Output of a DFT surrogate for possibly hypothetical materials:

Calculations on Pb4EuO(BO3)3 in Cm with ML-DFT (r2SCAN) yield a bulk modulus of 53 GPa.
With ML-DFT (r2SCAN), we obtain for CaCu3Al5 in Cmcm a bulk modulus of 89 GPa.
With ML-r²SCAN+rVV10, we obtain for Ba6IrPt in C2/m a bulk modulus of 13.6 GPa.
Calculations on KInSiS4 in Cmcm with ML-r²SCAN+rVV10 yield a bulk modulus of 28.4 GPa.
With ML-DFT (r2SCAN), we obtain for Ba3Rh2In4 in C2/m a bulk modulus of 39.1 GPa.
With ML-r²SCAN+U+rVV10, we obtain for Mn7Cr3CoO16 in P-1 a bulk modulus of 190 GPa.
Calculations on Zr2RhGe2 in C2/m with ML-DFT (r2SCAN) yield a bulk modulus of 157 GPa.
Calculations on Ti3Mn3Ge2Si in P-62m with ML-DFT (r2SCAN) yield a bulk modulus of 124 GPa.
Calculations on Mg2PtN in Cmcm with ML-r²SCAN+rVV10 yield a bulk modulus of 122 GPa.
Calculations on RuMo4Ni4B4 in I4/m with ML-DFT (r2SCAN) yield a bulk modulus of 301 GPa.
Calculations on BaAuAs in P63/mmc with ML-r²SCAN+rVV10 yield a bulk modulus of 62 GPa.
With ML-DFT (PBEsol), we obtain for Sc3ReP4 in P-3m1 a bulk modulus of 128 GPa.
Calculations on NiReOs in I41/amd with ML-DFT (r2SCAN) yield a bulk modulus of 344 GPa.
Calculations on Sr2ZnSbS6 in Fm-3m with ML-DFT (r2SCAN) yield a bulk modulus of 66 GPa.
With ML-DFT (r2SCAN), we obtain for ScHfPt2Si2 in I-42d a bulk modulus of 161 GPa.
With ML-DFT (r2SCAN), we obtain for K3ZrSeClF4 in P32 a bulk modulus of 22.6 GPa.